Estimates for ideal, clean interfaces

Crystal, Functional, Work of separation per unit area [J m⁻²]
Pnma PtSi(100) on P-62m TaN(10-10), ML-predicted r2SCAN+rVV10, 3.47